A fitted model's guesses for known or invented materials (not first-principles results)

ML-DFT-r2SCAN predicts that Pt2RhAl (space group #123) has an interband part of Im ε(ω) at a photon energy of 1.25 eV of 29.9.

ML-DFT-r2SCAN predicts that Ta2NiGa3 (space group #194) has an interband part of Im ε(ω) at a photon energy of 1.25 eV of 27.8.

ML-DFT-r2SCAN gives CeMgNi7As3 (space group Aem2) an interband part of Im ε(ω) at a photon energy of 1.25 eV of 31.9.

ML-DFT-r2SCAN predicts that Fe3PAs (space group #187) has an interband part of Im ε(ω) at a photon energy of 1.25 eV of 30.9.

ML-DFT-r2SCAN gives Sr2PtP2 (space group #12) an interband part of Im ε(ω) at a photon energy of 1.25 eV of 8.2.

ML-DFT-r2SCAN predicts that Sm5ReNi3B12N2 (space group #62) has an interband part of Im ε(ω) at a photon energy of 1.25 eV of 22.5.

ML-DFT-r2SCAN predicts that Ag6Zn2In (space group #12) has an interband part of Im ε(ω) at a photon energy of 1.25 eV of 17.6.

ML-DFT-r2SCAN predicts that Zr4Sc4Ag3Au9 (space group #9) has an interband part of Im ε(ω) at a photon energy of 1.25 eV of 26.2.

ML-DFT-r2SCAN predicts that SmMg12Ag2PPt5 (space group #160) has an interband part of Im ε(ω) at a photon energy of 1.25 eV of 28.5.

ML-DFT-r2SCAN predicts that Ac2La4Al6Si9 (space group C2221) has an interband part of Im ε(ω) at a photon energy of 1.25 eV of 26.1.

ML-DFT-r2SCAN predicts that ZrTi3Nb (space group C2/m) has an interband part of Im ε(ω) at a photon energy of 1.25 eV of 37.9.

ML-DFT-r2SCAN gives Sc3TiC (space group #221) an interband part of Im ε(ω) at a photon energy of 1.25 eV of 18.0.

ML-DFT-r2SCAN predicts that CoZn3 (space group P63/mmc) has an interband part of Im ε(ω) at a photon energy of 1.25 eV of 35.5.

ML-DFT-r2SCAN gives Y3Ta4Ge7AuC2 (space group #187) an interband part of Im ε(ω) at a photon energy of 1.25 eV of 25.5.

ML-DFT-r2SCAN predicts that YZrMn3Al3Pt2Rh2 (space group #139) has an interband part of Im ε(ω) at a photon energy of 1.25 eV of 27.0.

ML-DFT-r2SCAN gives Ti4GaPb2C2 (space group #194) an interband part of Im ε(ω) at a photon energy of 1.25 eV of 24.8.

ML-DFT-r2SCAN predicts that Ga5Pt (space group #65) has an interband part of Im ε(ω) at a photon energy of 1.25 eV of 49.2.

ML-DFT-r2SCAN predicts that Ta9AlCu6O14 (space group #13) has an interband part of Im ε(ω) at a photon energy of 1.25 eV of 12.1.

ML-DFT-r2SCAN predicts that YMgZnIn (space group C2/c) has an interband part of Im ε(ω) at a photon energy of 1.25 eV of 27.3.

ML-DFT-r2SCAN gives In2LaAl (space group #123) an interband part of Im ε(ω) at a photon energy of 1.25 eV of 42.6.

ML-DFT-r2SCAN gives TaPb12Sn3 (space group #123) an interband part of Im ε(ω) at a photon energy of 1.25 eV of 52.6.

ML-DFT-r2SCAN gives NbSe6Mo (space group #123) an interband part of Im ε(ω) at a photon energy of 1.25 eV of 8.9.

ML-DFT-r2SCAN gives AlAu6 (space group Fm-3m) an interband part of Im ε(ω) at a photon energy of 1.25 eV of 17.6.

ML-DFT-r2SCAN gives Sr2Au6Sb3 (space group P-62m) an interband part of Im ε(ω) at a photon energy of 1.25 eV of 21.0.

ML-DFT-r2SCAN gives CaScPd4 (space group #216) an interband part of Im ε(ω) at a photon energy of 1.25 eV of 34.3.

ML-DFT-r2SCAN predicts that La2Ru3Zn (space group R-3m) has an interband part of Im ε(ω) at a photon energy of 1.25 eV of 45.5.

ML-r²SCAN+rVV10 gives Ca4LaTe5 (space group R-3m) an interband part of Im ε(ω) at a photon energy of 1.25 eV of 1.38.

ML-DFT-r2SCAN gives KAu4In6 (space group #187) an interband part of Im ε(ω) at a photon energy of 1.25 eV of 42.6.

ML-DFT-r2SCAN predicts that Zr13Sc3FeCo2Au2 (space group #47) has an interband part of Im ε(ω) at a photon energy of 1.25 eV of 35.1.

ML-DFT-r2SCAN predicts that Pd2Cu13 (space group #2) has an interband part of Im ε(ω) at a photon energy of 1.25 eV of 10.8.

ML-DFT-r2SCAN predicts that Ca3Ag5Ta6 (space group #71) has an interband part of Im ε(ω) at a photon energy of 1.25 eV of 30.0.

ML-DFT-r2SCAN gives SrCa2Zn2Ge2 (space group #166) an interband part of Im ε(ω) at a photon energy of 1.25 eV of 11.0.